Estimates from a network trained on simulations for real and hypothetical materials (not simulated directly):

formula	symmetry	functional	interband contribution to ε_2 at 0.75 eV
Ni2PtSSi2	P4mm	ML-DFT (r2SCAN)	17.9